Surrogate-model predictions

Task: estimate the ML-r2SCAN+rVV10 result for the tetragonal Cu2HgSiTe4(001)/rhombohedral KPrS2(10-14) interface.
Answer: work of separation W_sep 0.5 J m⁻²

Q: What does ML-r2SCAN+rVV10 give for the L12 PaIr3(100)/hexagonal Hf3Al3C5(0001) interface?
A: The work of separation W_sep is 4.7 J m⁻².

Q: What does ML-r2SCAN+rVV10 give for the rhombohedral FeBO3(10-11)/orthorhombic Ag2O3(010) interface?
A: The work of separation W_sep is 1 J m⁻².

Task: estimate the ML-r2SCAN+rVV10 result for the cubic LuMg(100)/orthorhombic Ba3P4(010) interface (remark: this method failed a lab check: work of separation).
Answer: work of separation W_sep 1.9 J m⁻²

Task: estimate the ML-r2SCAN+rVV10 result for I4/mmm Pt2Si(101) on I4/mcm Nb5Si3(110).
Answer: work of separation W_sep 4.1 J m⁻²

Task: estimate the ML-r2SCAN+rVV10 result for the cubic LaRu2(111)/cubic KBr(110) interface (remark: this method failed a lab check: work of separation).
Answer: work of separation W_sep 0.6 J m⁻²

Task: estimate the ML-r2SCAN+rVV10 result for the cubic AcH2(110)/tetragonal Ta3B2(111) interface.
Answer: work of separation W_sep 1.8 J m⁻²

Q: What does ML-r2SCAN+rVV10 give for the orthorhombic FeAl3Si2(001)/tetragonal Mo2N(001) interface?
A: The work of separation W_sep is 3.7 J m⁻².

Task: estimate the ML-r2SCAN+rVV10 result for the hexagonal Tm(10-11)/hexagonal Ti3Se4(10-10) interface.
Answer: work of separation W_sep 2.4 J m⁻²

Q: What does ML-r2SCAN+rVV10 give for the tetragonal CoPt(001)/body-centered cubic K(110) interface?
A: The work of separation W_sep is 1.5 J m⁻².

Q: What does ML-r2SCAN+rVV10 give for Fd-3m TiW(111) [bcc (111)] on F-43m AlP(110) (remark: this method failed a lab check: work of separation)?
A: The work of separation W_sep is 3.1 J m⁻².

Q: What does ML-r2SCAN+rVV10 give for V-ended aluminium diboride-type VB2(0001) covered by Cr(110) (remark: this method has passed no lab check, and failed one on pairs that react)?
A: The work of separation W_sep is 5.1 J m⁻².

Q: What does ML-r2SCAN+rVV10 give for the tetragonal ZnSnAs2(100)/monoclinic Sb2AsS2(20-1) interface?
A: The work of separation W_sep is 0.6 J m⁻².

Task: estimate the ML-r2SCAN+rVV10 result for the orthorhombic Pd2B(110)/4H-CdBr2(0001) [4H polytype] interface (remark: this method failed a lab check: work of separation).
Answer: work of separation W_sep 0.5 J m⁻²

Task: estimate the ML-r2SCAN+rVV10 result for the cubic PbTe(111)/trigonal BaMg2As2(0001) interface.
Answer: work of separation W_sep 0.7 J m⁻²

Task: estimate the ML-r2SCAN+rVV10 result for Fm-3m Co2FeAl(111) on Pnnm Ti2Se(100).
Answer: work of separation W_sep 4.1 J m⁻²

Task: estimate the ML-r2SCAN+rVV10 result for the monoclinic Pt3Si(10-1)/face-centered cubic Rh(100) interface.
Answer: work of separation W_sep 3.9 J m⁻²

Task: estimate the ML-r2SCAN+rVV10 result for the orthorhombic BaPdS2(110)/tetragonal SrMoO4(101) interface.
Answer: work of separation W_sep 0.9 J m⁻²

Q: What does ML-r2SCAN+rVV10 give for the face-centered cubic Pt(110)/tetragonal La2Pd2O5(110) interface (remark: this method failed a lab check: work of separation)?
A: The work of separation W_sep is 2.1 J m⁻².

Task: estimate the ML-r2SCAN+rVV10 result for the cubic ZrMo2(110)/monoclinic La2Si2O7(011) interface (remark: this method failed a lab check: work of separation).
Answer: work of separation W_sep 1.7 J m⁻²

Q: What does ML-r2SCAN+rVV10 give for Pm-3m Sc3InN(110) on F-43m SiC(100) (remark: this method failed a lab check: work of separation)?
A: The work of separation W_sep is 4.1 J m⁻².

Q: What does ML-r2SCAN+rVV10 give for the orthorhombic Ta3S2(010)/TiSi2(111) (Fddd) interface?
A: The work of separation W_sep is 0.6 J m⁻².

Q: What does ML-r2SCAN+rVV10 give for the orthorhombic BaB2Se6(001)/cubic GaAs(110) interface?
A: The work of separation W_sep is 0.3 J m⁻².

Q: What does ML-r2SCAN+rVV10 give for the β-Co(100)/rhombohedral NaYS2(10-14) interface (remark: this method failed a lab check: work of separation)?
A: The work of separation W_sep is 1.4 J m⁻².